Estimated by a model fitted to DFT

ML-predicted r2SCAN+rVV10 gives P4/mmm MnPd(110) on F-43m BeS(111)B (remark: this method failed a lab check: work of separation) a work of interfacial separation of 1.2 J m⁻². ML-predicted r2SCAN+rVV10 predicts that a tetragonal TaP (001)/cubic Ti2C (111) stack has a work of interfacial separation of 4.9 J m⁻². ML-predicted r2SCAN+rVV10 predicts that a tetragonal Sn (110)/hexagonal Zn (0001) stack has a work of interfacial separation of 1 J m⁻². ML-predicted r2SCAN+rVV10 predicts that a hexagonal Hf5Si3 (10-10)/cubic Nb3Sn (100) stack has a work of interfacial separation of 3.9 J m⁻². ML-predicted r2SCAN+rVV10 predicts that a pyrite-type PdSb2 (111)/hexagonal TaB2 (0001) stack has a work of interfacial separation of 3.2 J m⁻². ML-predicted r2SCAN+rVV10 predicts that an orthorhombic V6Si5 (011)/cubic AcH2 (111) stack has a work of interfacial separation of 1.8 J m⁻². ML-predicted r2SCAN+rVV10 gives a tetragonal TiAl (110)/hexagonal WC (10-10) stack a work of interfacial separation of 5.1 J m⁻². ML-predicted r2SCAN+rVV10 gives a rhombohedral BiFeO3 (11-20)/orthorhombic InS (100) stack a work of interfacial separation of 0.5 J m⁻². ML-predicted r2SCAN+rVV10 predicts that a tetragonal ThOTe (001)/orthorhombic AgCuS (010) stack has a work of interfacial separation of 0.5 J m⁻². ML-predicted r2SCAN+rVV10 predicts that a hexagonal MoN (10-10)/cubic SrF2 (110) stack (remark: this method failed a lab check: work of separation) has a work of interfacial separation of 0.8 J m⁻². ML-predicted r2SCAN+rVV10 gives a CsCl-type NdCd (110)/hexagonal Na3Sb (10-10) stack (remark: this method failed a lab check: work of separation) a work of interfacial separation of 0.7 J m⁻². ML-predicted r2SCAN+rVV10 gives Cmcm Hf3AlN(001) on Fm-3m ThP(100) a work of interfacial separation of 2 J m⁻².